Machine-learning estimates, not calculations

ML-predicted HSE06 predicts that a pair made of Mo replacing Hf and Sn replacing Hf in monoclinic hafnium oxide (remark: shallow levels aren't counted) has a (2−/0) thermodynamic transition level above the valence band edge of 4.49 eV.
ML-predicted HSE06 predicts that a pair made of F replacing Si and Y replacing Si in 4H-silicon carbide (P6_3mc, #186) (remark: shallow levels aren't counted) has a (2−/−) thermodynamic transition level above the valence band edge of 2.56 eV.